Surrogate-model predictions

orthorhombic Ca2SnO4(010)/trigonal Sm2O2S(0001) stack / ML-r2SCAN+rVV10 / work of separation 1.8 J/m²
tetragonal Ga2AsP(100) [zincblende (110)]/orthorhombic CaTiO3(010) stack / ML-r2SCAN+rVV10 / work of separation 0.63 J/m²
P-6m2 LiPd(10-11) on Pm-3m RuAl(100) / ML-r2SCAN+rVV10 / work of separation 3.26 J/m²
P21/m Ir4Si5(10-1) on P63mc CdSe(10-10) / ML-r2SCAN+rVV10 (remark: this method failed a lab check: work of separation) / work of separation 1.13 J/m²
orthorhombic Bi2MoO6(100)/orthorhombic Bi2TeO5(100) stack / ML-r2SCAN+rVV10 / work of separation 0.53 J/m²
C11b TaNi2(001)/tetragonal Zr3GeO8(001) stack / ML-r2SCAN+rVV10 (remark: this method failed a lab check: work of separation) / work of separation 1.7 J/m²
orthorhombic Rh2O3(100)/cubic Rb2S(110) stack / ML-r2SCAN+rVV10 / work of separation 0.89 J/m²
A15 Cr3Si(111)/orthorhombic Zn2SnO4(101) [spinel (111)] stack / ML-r2SCAN+rVV10 (remark: this method failed a lab check: work of separation) / work of separation 3.22 J/m²
Pm-3m LuMg(100) on Fm-3m Ag(111) / ML-r2SCAN+rVV10 / work of separation 2.51 J/m²
Pm-3m SrTl(111) on Fd-3m Ge(110) / ML-r2SCAN+rVV10 (remark: this method failed a lab check: work of separation) / work of separation 1.64 J/m²
CaCu5-type YCo5(11-21)/cubic V3Si(110) stack / ML-r2SCAN+rVV10 / work of separation 4.46 J/m²
hexagonal MnAs(10-10)/CsCl-type TiRe(110) stack / ML-r2SCAN+rVV10 / work of separation 3.01 J/m²
R-3m PdCoO2(0001) on P63/mmc InGaO3(0001) / ML-r2SCAN+rVV10 (remark: this method failed a lab check: work of separation) / work of separation 1.9 J/m²
face-centered cubic Rh(110)/orthorhombic K2PtS2(011) stack / ML-r2SCAN+rVV10 (remark: this method failed a lab check: work of separation) / work of separation 1.27 J/m²
tetragonal Ta2Si(101)/HfO2(001) [Pbca] stack / ML-r2SCAN+rVV10 (remark: this method failed a lab check: work of separation) / work of separation 2.24 J/m²
P43212 Cu2S(100) on R-3m NaInSe2(01-12) / ML-r2SCAN+rVV10 / work of separation 0.47 J/m²
tetragonal Nb5Se4(100)/cubic Mo3Ge(100) stack / ML-r2SCAN+rVV10 / work of separation 1.67 J/m²
triclinic HfZrO4(001) [baddeleyite (001)]/cubic ZnS(100) stack / ML-r2SCAN+rVV10 / work of separation 1.55 J/m²
C2/m TaSb2(20-1) on I-42d SiO2(110) / ML-r2SCAN+rVV10 (remark: this method failed a lab check: work of separation) / work of separation 0.99 J/m²
tetragonal MoO2(001)/cubic LiCl(100) stack / ML-r2SCAN+rVV10 (remark: this method failed a lab check: work of separation) / work of separation 1.23 J/m²
CuZn(110) on WSi-terminated W5Si3(110) / ML-r2SCAN+rVV10 (remark: this method has passed no lab check, and failed one on pairs that react) / work of separation 3.6 J/m²
tetragonal CoSn2(101)/MAX-phase Ti2GaN(0001) stack / ML-r2SCAN+rVV10 / work of separation 3.67 J/m²
D8m V5Si3(101)/cubic InP(110) stack / ML-r2SCAN+rVV10 (remark: this method failed a lab check: work of separation) / work of separation 2.61 J/m²
Pm-3m ScPd3(111) on Fm-3m Rb2Se(111) / ML-r2SCAN+rVV10 (remark: this method failed a lab check: work of separation) / work of separation 0.91 J/m²
tetragonal FePt(101)/tetragonal NbTe4(110) stack / ML-r2SCAN+rVV10 / work of separation 1.4 J/m²
tetragonal WSi2(001)/hexagonal MoTe2(0001) stack / ML-r2SCAN+rVV10 (remark: this method failed a lab check: work of separation) / work of separation 0.62 J/m²
trigonal MgI2(0001)/cubic ZrO2(110) stack / ML-r2SCAN+rVV10 / work of separation 0.42 J/m²
hexagonal Ti(10-11)/cubic SrTiO3(110) stack / ML-r2SCAN+rVV10 (remark: this method failed a lab check: work of separation) / work of separation 2.86 J/m²
face-centered cubic Rh(111)/cubic K2PdCl6(100) stack / ML-r2SCAN+rVV10 (remark: this method failed a lab check: work of separation) / work of separation 0.55 J/m²
P-4m2 AlInAs2(001) [zincblende (100)] on F-43m CdS(100) / ML-r2SCAN+rVV10 / work of separation 1.76 J/m²
cubic FeNi3(111)/trigonal Ge2Sb2Te5(0001) stack / ML-r2SCAN+rVV10 (remark: this method failed a lab check: work of separation) / work of separation 1.53 J/m²
cubic ZrB12(111)/orthorhombic GeF2(101) stack / ML-r2SCAN+rVV10 (remark: this method failed a lab check: work of separation) / work of separation 1.13 J/m²